Neural-network predictions for materials that may not exist (not calculations).

Within ML-HSE06 + spin-orbit coupling, In0.125Al0.875As0.25Sb0.75/Al0.375Ga0.625As0.4375Sb0.5625 on GaAs(001) (remark: this method failed a lab check) is found to have an E_v(In0.125Al0.875As0.25Sb0.75) - E_v(Al0.375Ga0.625As0.4375Sb0.5625) of 0.04 eV.